Rough figures, taken from calculations and perturbed at random

Within approximate HSE06, a F atom at an interstitial site beside Ge at a Zr site in m-ZrO2 (remark: Ge_Zr–F_i can rearrange into a lower defect) is found to have a -1/-3 level, VBM-referenced of 3.42 eV.
A C_O substitution paired with a H atom at an interstitial site in β-Ga2O3 (space group C2/m) was studied in approximate HSE06, where its binding energy for all-neutral constituents equals 1.51 eV.
F on O's site next to Sr on Hf's site in polar orthorhombic HfO2 was studied in approximate HSE06, where its transition level above valence band (-1/-3) equals 6.05 eV.
The Si_La-Zr_La complex in hexagonal La2O3 was studied in approximate HSE06 (remark: the host may rearrange around Si_La–Zr_La(-2)), where its energy gain upon Si_La(-1) + Zr_La(-1) → Si_La–Zr_La(-2) equals 0.89 eV.
N on the Ge sublattice as a nearest neighbour of an extra O atom between lattice sites in α-Ge was studied in approximate HSE06, where its ε(+1/0) measured down from the conduction band edge equals 0.99 eV.
Within approximate HSE06, Te on the Si sublattice and the Te_Si substitutional defect side by side in silicon is found to have a binding energy associated with Te_Si(0) + Te_Si(0) → Te_Si–Te_Si(0) of 1.24 eV.
The Li_Mg-V_O complex in rock-salt MgO was studied in approximate HSE06, where its ε(0/-1) referenced to the valence band edge equals 3.94 eV.
Sn on the In sublattice next to Zn substituting for Ga in CuAu-I ordered InGaAs2 (space group P-4m2) (an ordered alloy) was studied in approximate HSE06, where its Fermi-level-dependent binding energy at mid-gap equals 0.28 eV.